Surrogate-model predictions for materials that may not exist

Task: estimate the ML-r2SCAN+D4 result for cubic ThCu5 (F-43m).
Answer: ΔE_f -0.10 eV/atom

Task: estimate the ML-r2SCAN+rVV10 result for cubic LiCr2Te4(100) surface (Fd-3m).
Answer: E_vac − E_F 5.19 eV

Task: estimate the ML-r²SCAN result for orthorhombic Y3Al(010) surface (Pnma).
Answer: E_vac − E_F 3.00 eV

Q: What does ML-r2SCAN+rVV10 with HSE06 band edges give for a ZrSiS contact to 1L-WSe2 (remark: this method failed a lab check)?
A: The E_c − E_F at the interface is 1.35 eV.